Properties predicted by machine learning for possibly hypothetical materials (not first-principles results):

We ran ML-DFT-r2SCAN on TiUC [No. 129] and found that its bulk modulus K is 136 GPa. We ran ML-DFT-HSE06 on NiCaMg2F8 [No. 82] and found that its ε_∞ is 2.08. We ran ML-r2SCAN with hybrid band edges on Hf0.8Zr0.2O1.22N0.52/1L-WSe2 (remark: a learned potential made the glass; this method failed a lab check) and found that its ΔE_c (insulator relative to the semiconductor) is 1.11 eV. When cubic Na2Se (110) deposited on fluorite CaF2 (110) is calculated with ML-r2SCAN+rVV10 with HSE06 band edges, the ΔE_v (film relative to the substrate) is 4.64 eV. We ran ML-r2SCAN+rVV10 on a MgTa2O6(0001) slab [No. 162] and found that its ionization potential is 7.29 eV. We ran ML-DFT-r2SCAN on a Pb15Zr16PoO48(100) slab [No. 1] (from the bulk band edges) and found that its ionization potential is 4.40 eV. We ran ML-HSE06 + spin-orbit coupling on In0.75Al0.25As0.875Sb0.125/In0.5625Al0.4375P, coherently strained to (001)-oriented GaSb (remark: this method failed a lab check) and found that its ΔE_c (second layer relative to the first layer) is 0.51 eV. We ran ML-DFT-r2SCAN on a LaGa3Al(101) slab [No. 107] and found that its E_ad of H using r²SCAN is -0.27 eV. We ran ML-r2SCAN with HSE06's shift on Al29Ge37Te34 glass (remark: a learned potential made the glass; this method failed a lab check) and found that its predicted Tauc gap energy E_T is 0.91 eV. We ran ML-DFT-r2SCAN on Fe2MnAl [No. 123] and found that its plasma energy ħω_p is 3.58 eV. When double-layer TaMnTe3 is calculated with ML-r2SCAN+rVV10 (remark: this method failed a lab check), the ideal work of separation is 0.327 J m⁻². When Hf15Nb8SbC2N14 [No. 67] is calculated with ML-r2SCAN+rVV10, the bulk modulus K is 251 GPa. We ran ML-DFT-r2SCAN on Ni3Ta deposited on ZrO2, with 4.5 interfacial O atoms per nm² (remark: a learned potential made the glass; this method failed a lab check) and found that its effective gate work function φ_m,eff is 4.36 eV. When Ge_Sb in LiSb2 [No. 1] is calculated with ML-r2SCAN+rVV10 with HSE06 band edges (remark: further charges may be stable), the charge-state transition level (-/0) referenced to the VBM is 0.01 eV. We ran ML-r2SCAN+rVV10 on the (01-14) surface of Ba2GaPS2 [P3m1] and found that its surface energy per unit area is 0.55 J m⁻². When v_Si^0 in Sc8ThSi2S9 [No. 12] (Si-rich regime) is calculated with ML-DFT-r2SCAN, the defect formation enthalpy ΔH_f is 2.32 eV.